Surrogate-model predictions

P-4m2 Ga2AsP (100) [zincblende (110)] with an I-42d CuInS2 (110) overlayer; ML-r2SCAN+rVV10; work of separation per unit area 1.63 J m⁻²
P42/mnm FeF2 (101) with a Pmn21 Te2SO7 (110) overlayer; ML-r2SCAN+rVV10; work of separation per unit area 0.86 J m⁻²
Fm-3m TmN(100) on I-42d AgInSe2(110); ML-r2SCAN+rVV10; work of separation per unit area 0.61 J m⁻²
CoAl (110) bonded to NiSi (111) (MnP type); ML-r2SCAN+rVV10 (remark: this method has passed no lab check, and failed one on pairs that react); interface separation energy 3.62 J m⁻²
Pm-3m ScRh3 (100) with a Pm-3m FeNi3 (100) overlayer; ML-r2SCAN+rVV10; work of separation per unit area 4.93 J m⁻²
F-43m GaSb (111)A with a P63/mmc Na3As (0001) overlayer; ML-r2SCAN+rVV10; work of separation per unit area 0.71 J m⁻²
Cmmm Nb5B6(010) on I41/amd HfSiO4(101); ML-r2SCAN+rVV10 (remark: this method failed a lab check: work of separation); work of separation per unit area 2.27 J m⁻²
P4/nmm NdOBr (001) with a Pm-3m LaMg (111) overlayer; ML-r2SCAN+rVV10 (remark: this method failed a lab check: work of separation); work of separation per unit area 0.53 J m⁻²
Cu(001) on Al-ended Ta2AlC(0001) (211 MAX structure); ML-r2SCAN+rVV10 (remark: this method has passed no lab check, and failed one on pairs that react); interface separation energy 3.57 J m⁻²
P42/nmc HfO2 (100) with a Pnnm RuSb2 (110) overlayer; ML-r2SCAN+rVV10; work of separation per unit area 0.7 J m⁻²
Fddd InOF (011) with a P42/mmc PtS (101) overlayer; ML-r2SCAN+rVV10; work of separation per unit area 0.98 J m⁻²
P63/mmc Tl (0001) with a Fm-3m DyH2 (111) overlayer; ML-r2SCAN+rVV10; work of separation per unit area 1.13 J m⁻²
R-3m CuRhO2 (11-20) with a P-3m1 Ge2As2Te5 (0001) overlayer; ML-r2SCAN+rVV10; work of separation per unit area 1.1 J m⁻²
Fm-3m NaCl (110) with a P21/c TaON (100) overlayer; ML-r2SCAN+rVV10; work of separation per unit area 0.62 J m⁻²
Fm-3m Tl2PtCl6 (100) with a Cmcm TaB (010) overlayer; ML-r2SCAN+rVV10 (remark: this method failed a lab check: work of separation); work of separation per unit area 1.54 J m⁻²
Cc Cu2GeSe3 (010) with an I4/mcm Hf2Si (001) overlayer; ML-r2SCAN+rVV10 (remark: this method failed a lab check: work of separation); work of separation per unit area 3.22 J m⁻²
Fm-3m Co2FeGa(100) on F-43m AlAs(100); ML-r2SCAN+rVV10 (remark: this method failed a lab check: work of separation); work of separation per unit area 2.78 J m⁻²
R-3m NaHF2(01-12) on I4/mcm BaTe2(112); ML-r2SCAN+rVV10; work of separation per unit area 0.38 J m⁻²
Fd-3m HfMo2(111) on Pa-3 PdSb2(111); ML-r2SCAN+rVV10; work of separation per unit area 4.06 J m⁻²
P42/mnm ZnF2 (101) with a Pm-3m ZrIr3 (111) overlayer; ML-r2SCAN+rVV10 (remark: this method failed a lab check: work of separation); work of separation per unit area 1.51 J m⁻²
Fm-3m CaS (100) with a P6222 NbSi2 (10-10) overlayer; ML-r2SCAN+rVV10 (remark: this method failed a lab check: work of separation); work of separation per unit area 1.22 J m⁻²
P63/mmc AuSn (10-10) with a P-62m Pd2Si (0001) overlayer; ML-r2SCAN+rVV10; work of separation per unit area 1.97 J m⁻²
Pt3Sn(111) on Ta-ended Ta2B(001) (CuAl2 structure); ML-r2SCAN+rVV10 (remark: this method has passed no lab check, and failed one on pairs that react); interface separation energy 4.79 J m⁻²
Pm-3m LuPd(100) on Imm2 Cu2GeTe3(010); ML-r2SCAN+rVV10; work of separation per unit area 2.27 J m⁻²
I4/mmm CsAuCl3 (001) with a Pna21 MgSiN2 (010) overlayer; ML-r2SCAN+rVV10; work of separation per unit area 0.44 J m⁻²
Im-3m Na (110) with a P63/mmc Ta2GaC (0001) overlayer; ML-r2SCAN+rVV10; work of separation per unit area 1.64 J m⁻²
Pm-3m CsAu (110) with a P63/mmc Co (10-11) overlayer; ML-r2SCAN+rVV10 (remark: this method failed a lab check: work of separation); work of separation per unit area 1.29 J m⁻²
P-3m1 La2O3 (0001) with a Pnma GeSe (100) overlayer; ML-r2SCAN+rVV10; work of separation per unit area 0.53 J m⁻²
Fm-3m Ir (110) with a P4/mbm Nb3Si2 (100) overlayer; ML-r2SCAN+rVV10; work of separation per unit area 5.76 J m⁻²
Fm-3m PbTe (111) with a R-3c InBO3 (10-14) overlayer; ML-r2SCAN+rVV10; work of separation per unit area 0.46 J m⁻²
Pbam Ru5Si3 (010) with a Fm-3m Ir2P (111) overlayer; ML-r2SCAN+rVV10; work of separation per unit area 3.8 J m⁻²
P21/c MoO2 (010) with a Pm-3m ScPt3 (111) overlayer; ML-r2SCAN+rVV10; work of separation per unit area 2.3 J m⁻²